Estimates, from a fitted model

For each compound: ML-estimated band gap energy [eV]; ML-estimated Debye temperature [K]; ML-estimated Young's modulus [GPa]; ML-estimated bulk modulus [GPa]
Li3InP2: 1.84 440 91 45.8
Ga0.03In0.97S: 1.90 210 51 36.4
AlS2: 3.11 390 75 45.5
GeS0.67Se0.33: 1.44 250 52 38.6
Zn2GeS4: 3.12 320 70 53
CsLaSnO4: 4.23 350 116 90
Bi2Se2S: 0.40 190 53 44.0
FeSb2Se: 0.32 250 100 64
Cu0.05Ag0.95Cl: 3.11 150 20.2 42.4
S0.97O0.03: 2.70 180 14.9 9.2
CsPb0.16Sn0.84I3: 1.28 120 19.3 14.4
ZnAlAsTe: 2.17 280 81 62
Sr3Ta5O14N: 3.02 440 221 165
LaTlS2: 2.46 200 55 39.9
Ge0.58SPb0.42: 1.33 200 45.6 40.8
cubic Co2.6Ni0.4O4 (Fd-3m): 1.35 510 188 215